Output of a DFT surrogate for real and hypothetical materials (not simulated directly)

With ML-r2SCAN+rVV10 with HSE06 band edges, we obtain for NiAl(110) in contact with LiNbO₃(11−20) a barrier height ΦBn of 0.75 eV.
Calculations on Tl(0001) in contact with Ti-terminated CaTiO₃(010) with ML-r2SCAN+rVV10 with HSE06 band edges yield a barrier height ΦBn of 0.30 eV.
Calculations on V(110) on Ti-ended CaTiO3(010) (orthorhombic perovskite structure) with ML-r2SCAN+rVV10 with HSE06 band edges yield a barrier height ΦBn of 0.25 eV.
Calculations on Os(0001) in contact with TiO2-terminated SrTiO₃(001) with ML-r2SCAN+rVV10 with HSE06 band edges yield a barrier height ΦBn of 0.44 eV.
Calculations on Cu(001) in contact with NaF(001) with ML-r2SCAN+rVV10 with HSE06 band edges yield a barrier height ΦBn of 3.98 eV.
Calculations on Ir(001) on Sr-ended SrHfO3(010) (orthorhombic perovskite structure) with ML-r2SCAN+rVV10 with HSE06 band edges yield a barrier height ΦBn of 2.62 eV.
With ML-r2SCAN+rVV10 with HSE06 band edges, we obtain for Bi(0001) in contact with AlN(11−20) a barrier height ΦBn of 3.25 eV.
With ML-r2SCAN+rVV10 with HSE06 band edges, we obtain for Al(001) in contact with BaO-terminated BaSnO₃(001) a barrier height ΦBn of -0.70 eV.
Calculations on Co(0001) in contact with 4H-structured SiC(10−10) with ML-r2SCAN+rVV10 with HSE06 band edges yield a barrier height ΦBn of 1.64 eV.
With ML-r2SCAN+rVV10 with HSE06 band edges, we obtain for NiAl(110) in contact with Sc₂Si₂O₇(110) a barrier height ΦBn of 1.79 eV.
Calculations on Sc(0001) in contact with β-gallia-structured Ga₂O₃(100) with ML-r2SCAN+rVV10 with HSE06 band edges yield a barrier height ΦBn of -0.01 eV.
With ML-r2SCAN+rVV10 with HSE06 band edges, we obtain for Pd(111) in contact with LiAlO₂(100) a barrier height ΦBn of 2.93 eV.